Learned estimates of DFT results for known or invented materials (not simulated directly).

compound & method & remark & threshold voltage shift ΔV$_{th}$ [V] \\
\hline
amorphous SiO2/HfO2 with an oxide layer of 50% Nd and 50% Rb & ML-r2SCAN & a learned potential made the glass; this method failed a lab check; the HfO2 is largely crystalline & -1.299 \\
a-SiO$_2$/a-HfO$_2$ interface with Mg–Th oxide interlayer (cation ratio 75:25) & ML-r2SCAN & a learned potential made the glass; this method failed a lab check; the HfO2 is largely crystalline & -0.344 \\
amorphous SiO2/HfO2 with an oxide layer of 75% Dy and 25% Sm & ML-r2SCAN & a learned potential made the glass; this method failed a lab check; the HfO2 is largely crystalline & -0.415 \\
a-SiO$_2$/a-HfO$_2$ interface with Na–Nb oxide interlayer (cation ratio 75:25) & ML-r2SCAN & a learned potential made the glass; this method failed a lab check; the HfO2 is largely crystalline & -1.374 \\
a-SiO$_2$/a-HfO$_2$ interface with Dy–Li oxide interlayer (cation ratio 75:25) & ML-r2SCAN & a learned potential made the glass; this method failed a lab check; the HfO2 is largely crystalline & -0.568 \\
a-SiO$_2$/a-HfO$_2$ interface with Nd–Al oxide interlayer (cation ratio 75:25) & ML-r2SCAN & a learned potential made the glass; this method failed a lab check; the HfO2 is largely crystalline & -0.455 \\
a-SiO$_2$/a-HfO$_2$ interface with Lu–Mg oxide interlayer (cation ratio 75:25) & ML-r2SCAN & a learned potential made the glass; this method failed a lab check; the HfO2 is largely crystalline & -0.264 \\
a-SiO$_2$/a-HfO$_2$ interface with Dy–Eu oxide interlayer (cation ratio 75:25) & ML-r2SCAN & a learned potential made the glass; this method failed a lab check; the HfO2 is largely crystalline & -0.406 \\
a-SiO$_2$/a-HfO$_2$ interface with Al–Rb oxide interlayer (cation ratio 50:50) & ML-r2SCAN & a learned potential made the glass; this method failed a lab check; the HfO2 is largely crystalline & -1.023 \\
a-SiO$_2$/a-HfO$_2$ interface with Sn–Dy oxide interlayer (cation ratio 75:25) & ML-r2SCAN & a learned potential made the glass; this method failed a lab check; the HfO2 is largely crystalline & -0.101 \\
amorphous SiO2/HfO2 with an oxide layer of 75% Ta and 25% Dy & ML-r2SCAN & a learned potential made the glass; this method failed a lab check; the HfO2 is largely crystalline & -0.148 \\
a-SiO$_2$/a-HfO$_2$ interface with Ca–Ti oxide interlayer (cation ratio 50:50) & ML-r2SCAN & a learned potential made the glass; this method failed a lab check; the HfO2 is largely crystalline & -0.442 \\
a-SiO$_2$/a-HfO$_2$ interface with B–Pm oxide interlayer (cation ratio 50:50) & ML-r2SCAN & a learned potential made the glass; this method failed a lab check; the HfO2 is largely crystalline & -0.371 \\
a-SiO$_2$/a-HfO$_2$ interface with Ca–Cs oxide interlayer (cation ratio 75:25) & ML-r2SCAN & a learned potential made the glass; this method failed a lab check; the HfO2 is largely crystalline & -1.199 \\
a-SiO$_2$/a-HfO$_2$ interface with Sc–W oxide interlayer (cation ratio 50:50) & ML-r2SCAN & a learned potential made the glass; this method failed a lab check; the HfO2 is largely crystalline & -0.140 \\
a-SiO$_2$/a-HfO$_2$ interface with Nb–Ta oxide interlayer (cation ratio 50:50) & ML-r2SCAN & a learned potential made the glass; this method failed a lab check; the HfO2 is largely crystalline & -0.224 \\